crystal	space group	system	functional	remark	result
H31C27I3Br6O11	C2/m	-	ML-HSE	-	predicted band gap 3.06 eV
AsMoNaS	R3m, No. 160	-	ML-r2SCAN+rVV10	-	hole mass 0.83 m_e
BaCuLuS3	Cmcm, No. 63	-	ML-r²SCAN	without LO-TO splitting	highest zone-center phonon 304 cm⁻¹
InScY6	P4/mmm, No. 123	(110) surface plane	ML-r²SCAN	-	work function 3.14 eV